Machine-learning estimates, not calculations

| Crystal | Space group | Case | Theory | Remark | Result |
|---|---|---|---|---|---|
| bixbyite Y2O3 | - | Mg-on-Y substitution next to Mo occupying one Y site | ML-HSE06 | shallow levels aren't counted | transition level above valence band (0/-1) 4.25 eV |
| HfO2 | Pca21 | Be on Hf's site next to Ti on Hf's site | ML-HSE06 | shallow levels aren't counted | (+2/+1) level measured from the valence band maximum 0.46 eV |
| 4H-SiC | - | Cl on the Si sublattice paired with an extra C atom between lattice sites at nearest-neighbour distance | ML-HSE06 | shallow levels aren't counted | position of the +2/+1 level above the VBM 0.17 eV |
| zinc-blende ZnS | - | C in place of one Zn atom next to a V_S vacancy | ML-predicted HSE06 | shallow levels aren't counted | thermodynamic +4/+2 level above the valence band 0.58 eV |
| cubic Sc2O3 | - | C_O substitutional defect and Ag on the Sc sublattice on neighbouring sites | ML-HSE06 | shallow levels aren't counted | thermodynamic -3/-4 level above the valence band 4.35 eV |
| α-GaN | - | C_N-F_i pair | estimated HSE06 | shallow levels aren't counted | transition level above valence band (+2/0) 0.92 eV |
| Hf0.5Zr0.5O2 in hafnia's polar orthorhombic form, with Hf and Zr in alternate (001) planes | - | C on Hf's site next to La on Hf's site | ML-predicted HSE06 | shallow levels aren't counted | ε(+3/+2) above the valence band maximum 0.49 eV |
| rutile GeO2 | P42/mnm | sodium atom occupying a germanium site next to a nitrogen interstitial | ML-estimated HSE06 | shallow levels aren't counted | +2/+1 thermodynamic level (from VBM) 0.53 eV |
| hexagonal La2O3 | - | Si_O substitutional defect adjacent to an interstitial Cu atom | estimated HSE06 | shallow levels aren't counted | energy of the +3/+1 transition above the valence band top 2.7 eV |
| hafnon (HfSiO4) | - | V_Hf vacancy paired with a missing oxygen atom | surrogate HSE06 | shallow levels aren't counted | transition level above valence band (+3/+2) 0.44 eV |
| crystalline InGaZnO4, with Ga and Zn ordered in rows | - | Fe_In-Zr_Ga complex | ML-HSE06 | shallow levels aren't counted | +1/0 level relative to the VBM 2.19 eV |
| corundum (Al2O3) | - | single N atom replacing O directly beside B substituting for Al | surrogate HSE06 | shallow levels aren't counted | (0/-1) level measured from the valence band maximum 2.95 eV |
| bulk hexagonal BN | - | S atom occupying a N site next to Sn substituting for B | ML-predicted HSE06 | shallow levels aren't counted | position of the 0/-1 level above the VBM 5.3 eV |
| wurtzite ZnO | - | complex of Cu replacing a Zn atom and substitutional Zr on the Zn sublattice | surrogate HSE06 | shallow levels aren't counted | ε(+2/+1) referenced to the valence band edge 1.85 eV |
| monoclinic Ga2O3 | - | substitutional C on the O sublattice paired with Sc at a Ga site | ML-predicted HSE06 | shallow levels aren't counted | location of ε(-1/-2) above the valence band edge 3.91 eV |
| Si2N2O | Cmc21 | W on Si's site next to interstitial Mn | ML-predicted HSE06 | shallow levels aren't counted | E(+3/+2) − E_VBM 1.16 eV |
| monoclinic ZrO2 | - | single Ni interstitial next to a single O interstitial | ML-HSE06 | shallow levels aren't counted | transition level above valence band (-1/-2) 3.6 eV |
| diamond (C) | - | complex of substitutional oxygen on the carbon sublattice and interstitial fluorine | ML-estimated HSE06 | shallow levels aren't counted | location of ε(0/-1) above the valence band edge 3.66 eV |
| silicon | - | C on the Si sublattice and Ag at a site normally held by Si side by side | surrogate HSE06 | shallow levels aren't counted | transition level above valence band (0/-1) 0.65 eV |
| cuprite (Cu2O) | - | extra C atom between lattice sites and a single Nb atom replacing Cu side by side | ML-HSE06 | shallow levels aren't counted | +2/+1 ionization level above the VBM 0.07 eV |
| anatase TiO2 | - | Fe on Ti's site next to S on O's site | ML-estimated HSE06 | shallow levels aren't counted | +8/+7 level relative to the VBM 1.06 eV |
| bixbyite In2O3 | - | complex of lutetium replacing an indium atom and sulfur in place of one oxygen atom | ML-HSE06 | shallow levels aren't counted | transition level above valence band (+2/0) 1.65 eV |
| zinc-blende GaAs | - | W_Ga-Zr_Ga complex | estimated HSE06 | shallow levels aren't counted | +1/0 charge-state transition energy above the VBM 1.01 eV |
| litharge-type SnO | - | Re on the Sn sublattice immediately neighbouring the Cr_i defect | ML-estimated HSE06 | shallow levels aren't counted | E(+3/+2) − E_VBM 0.15 eV |
| zinc-blende SiGe | - | substitutional F on the Si site in the first coordination shell of the Cu_i defect, an ordered alloy | estimated HSE06 | shallow levels aren't counted | transition level above valence band (+1/0) 0.43 eV |
| rock-salt MgO | - | complex of a missing magnesium atom and a vacant magnesium site | ML-estimated HSE06 | shallow levels aren't counted | energy of the -1/-2 transition above the valence band top 1.35 eV |
| zinc-blende ZnTe | - | Be on Zn's site next to interstitial N | estimated HSE06 | shallow levels aren't counted | +1/0 ionization level above the VBM 0.18 eV |
| rhombohedral LaAlO3 | R-3c | Cl on the O site paired with a V_Al vacancy | surrogate HSE06 | shallow levels aren't counted | location of ε(+1/0) above the valence band edge 0.93 eV |
| zinc-blende InP | - | vacant P site beside C replacing an In atom | ML-estimated HSE06 | shallow levels aren't counted | transition level above valence band (+1/0) 0.91 eV |
| zinc-blende GaSb | - | Cl on the Sb sublattice adjacent to the Ga vacancy | ML-predicted HSE06 | shallow levels aren't counted | 0/-1 ionization level above the VBM 0.18 eV |
| zinc-blende GaP | F-43m | chlorine at a phosphorus site paired with a Li_Ga substitution | ML-estimated HSE06 | shallow levels aren't counted | 0/-1 ionization level above the VBM 2.07 eV |
| α-quartz SiO2 | - | Be interstitial directly beside Sn substituting for Si | ML-estimated HSE06 | shallow levels aren't counted | transition level above valence band (+2/+1) 3.23 eV |